Machine-learning estimates, not calculations

Ge (germanium), Sn(Ge)-Mn(Ge) associate / ML-estimated DFT-HSE06 / binding energy E_b for Mn(Ge)^0 + Sn(Ge)^0 ⇌ (Mn(Ge)–Sn(Ge))^0 (positive if bound): 0.12 eV
2H-tungsten diselenide, Cl(i)-Ti(W) associate / ML-DFT-HSE06 (remark: shallow levels aren't counted) / trap depth E_c − E_t (0/1-): 1.14 eV
Cu2O (cuprous oxide) [Pn-3m, No. 224], S(O)-Na(Cu) associate / ML-DFT-HSE06 / binding energy E_b for neutral defects (positive if bound): -0.21 eV
monoclinic hafnium oxide [P21/c, No. 14], Ca(Hf)-C(Hf) associate / ML-DFT-HSE06 (remark: shallow levels aren't counted) / trap level E_t − E_v (2+/1+): 0.48 eV
GaN (gallium nitride), F(i)-C(N) associate / ML-estimated DFT-HSE06 (remark: shallow levels aren't counted) / trap level E_t − E_v (4+/2+): 0.36 eV
AlN (aluminum nitride), La(Al)-B(Al) associate / ML-predicted DFT-HSE06 / binding energy E_b for B(Al)^1+ + La(Al)^0 ⇌ (B(Al)–La(Al))^1+ (positive if bound): 0.98 eV
cubic yttrium oxide, Co(i)-In(Y) associate / ML-estimated DFT-HSE06 / binding energy E_b for In(Y)^0 + Co(i)^2+ ⇌ (In(Y)–Co(i))^2+ (positive if bound): 0.33 eV
theta-alumina, La(Al)-Ge(Al) associate / surrogate DFT-HSE06 / binding energy E_b for Ge(Al)^1+ + La(Al)^0 ⇌ (Ge(Al)–La(Al))^1+ (positive if bound): 0.18 eV